# Machine-learning estimates for materials that may not exist (not calculations)

Q: What does ML-r²SCAN+rVV10 give for the AgMg(110)/MoSi₂(110) interface (remark: this method failed a lab check)?
A: The work of separation is 2.2 J/m².

Q: What does ML-r²SCAN give for Ba₆Co₂Si₃As₃Pd₁₈Pt₂ (P6̄m2)?
A: The formation energy is -0.6 eV per atom.